Provenance: each value below was estimated by a machine-learned model emulating the named method, and none was calculated or measured. Some random noise has been added.

ML-DFT-r2SCAN | an interface between CaAl₂ (relaxed from COD 1010450) and silicon(111) containing the B_Si substitutional defect (remark: an idealized interface) | best-site segregation energy (interface minus semiconductor interior) | -0.3 eV
The ML-DFT-r2SCAN result for the bulk-to-interface segregation energy of Ga on the Si sublattice at the interface between palladium and silicon(110) (remark: an idealized interface) is -0.9 eV.
Density functional theory with ML-DFT-r2SCAN puts the segregation energy (energy change on moving the dopant from inside the semiconductor to its most stable interface site) for an interstitial Au atom at the interface of germanium(111) with an overlayer of ruthenium (remark: an idealized interface) at about -2.5 eV.
The ML-DFT-r2SCAN value of the segregation energy (best interface site versus semiconductor bulk, negative values favour pile-up) for Mo at an interstitial site at the buried interface of platinum silicide-covered SiGe(110) (remark: an idealized interface) is -1.8 eV.
The predicted segregation energy (negative when the best interface site is more stable than a site inside the semiconductor) for an extra Co atom between lattice sites at the TaCr₂/silicon(111) interface (remark: an idealized interface), using ML-DFT-r2SCAN, is -2.2 eV.
Our ML-DFT-r2SCAN estimate of the dopant segregation energy (positive if the dopant prefers the semiconductor interior to every interface site) for the Mg_Si substitutional defect at the SiGe(001) face beneath a layer of erbium monosilicide (remark: an idealized interface) is about -1.9 eV.
ML-DFT-r2SCAN predicts the segregation energy (best interface site versus semiconductor bulk, negative values favour pile-up) for Ge on a host lattice site at the plane of contact between Hf₄CuSi₄ and silicon(110) (remark: an idealized interface) to be -0.19 eV.
Using ML-DFT-r2SCAN, we find that the solute segregation energy (energy with the dopant at its preferred interface site less that with it in the semiconductor) for one Fe atom in an interstitial position at the boundary between silicon(111) and a film of ScPt (remark: an idealized interface) is -1.2 eV.
The minimum segregation energy (interface minus semiconductor interior, at the most favourable site) obtained with ML-DFT-r2SCAN for the Nb_i defect at an interface site in the YPt₂/silicon(001) stack (remark: an idealized interface) is about -1.6 eV.
For a single Ru interstitial at the interface between Er₅Si₃ and silicon(111) (remark: an idealized interface), ML-DFT-r2SCAN gives the interface segregation energy as -2.1 eV.
For the interface segregation energy (lowest-energy interface site minus semiconductor bulk site) for an extra Pd atom between lattice sites at the interface that SiGe(110) forms with niobium disilicide (remark: an idealized interface), the ML-DFT-r2SCAN value is about -2.1 eV.
We report the ML-DFT-r2SCAN segregation energy (negative when the best interface site is more stable than a site inside the semiconductor) for Ni₃Ge on silicon(110) with a single Li interstitial at the interface (remark: an idealized interface) as -0.66 eV.
System: substitutional P on the Si site at the TiAl₂ (relaxed from COD 1528043)/silicon(110) interface (remark: an idealized interface); functional: ML-DFT-r2SCAN; dopant segregation energy (positive if the dopant prefers the semiconductor interior to every interface site): about -1.31 eV.
